These calculated values have been blurred a little, so none is exact.

For the La–Sc complex (La_{Hf}–Sc_{Hf}) in monoclinic hafnium oxide (remark: the host may rearrange around La_Hf–Sc_Hf(0)), the binding energy Eb (neutral pair from neutral constituents, isolated defects minus complex) expected from approximate HSE06 is 1.44 eV.
We report the approximate r²SCAN+rVV10 with HSE06 band edges Schottky barrier Φp for the marcasite-type NiSb2(101)/cubic ScPdSb(100) interface (remark: this method failed a lab check: a barrier's change between two metals on one substrate) as about 0.2 eV.
The (2+/3+) thermodynamic transition level above the valence band edge for the Hf–vacancy complex (Hf_{Al}–V_{O}) in sapphire (alumina), according to approximate PBE0, is about 3.2 eV.
Question: For Al0.875Ga0.125As/Al0.375Ga0.625As on AlAs(001), what is the barrier height for electrons going from Al0.875Ga0.125As to Al0.375Ga0.625As in approximate HSE06 + SOC? Answer: 0.1 eV.
For a system consisting of vacancy-assisted diffusion of substitutional Ti on In sites in In2O3 (indium oxide) (Ia-3, bixbyite, -2 charge state) (remark: The lowest form's or the saddle's largest moves, in the smaller cell and then in HSE06, add up to over 0.8 Å, so HSE06's value is less sure), the approximate HSE06 max. ETS over solute jumps is 1.8 eV.
In the approximate r²SCAN with HSE06 band edges description of a PdSn contact to diamond(111) (remark: this method failed its lab check), the Schottky barrier Φp is 1.45 eV.
Next is Ti on Si's site next to interstitial H in 4H-SiC (P63mc), where approximate r²SCAN puts the metastable (0/1+) thermodynamic transition level above the valence band edge at about 1.58 eV.
Our approximate r²SCAN estimate of the activation energy of the diffusion coefficient for vacancy-assisted diffusion of substitutional In on Au sites in Au (gold) is 0.7 eV.
Question: For Cu in Ag at 700 K, what is the ΔG_seg (bulk → GB) in approximate r²SCAN? Answer: about -0.37 eV.
[approximate r²SCAN] The energy of the lowest-lying structure found with net charge +3 and pair distance 3.23 Å, referenced to the closest pair for the Cl–Sn complex (Cl_{O}–Sn_{Zn}) in ZnO (zinc oxide) is -0.31 eV.
In the case of As-doped a-Ti0.33(Si,Ge)0.67/Si0.5Ge0.5 contact sample 4 (dopant on Si site 1, plane 5, coordination: 1 Ge + 3 Si), the electron injection barrier shift from approximate r²SCAN (VASP, relaxed) is about -0.90 eV.
In the case of BaHf0.75Ti0.25O3/SrSnO3 on BaHf0.75Ti0.25O3(001), the barrier height for holes going from BaHf0.75Ti0.25O3 to SrSnO3 from approximate dielectric-dependent hybrid + SOC is about 0.4 eV.
Approximate r²SCAN predicts the interfacial segregation energy relative to bulk GaAs for Sn in place of Ga or In at the interface of In0.5Ga0.5P on GaAs(001) (1.56×10¹⁴ per cm²) to be about -0.07 eV.
What does approximate r²SCAN give for the energy of the lowest-lying structure found with net charge 0 and pair distance 4.78 Å, referenced to the closest pair of the N–Si complex (N_{O}–Si_{In}) in bixbyite indium oxide? about 0.04 eV.
Next is the In–N complex (In_{Sn}–N_{O}) in rutile tin dioxide, where approximate r²SCAN puts the metastable (0/1+) thermodynamic transition level above the valence band edge at 0.57 eV.
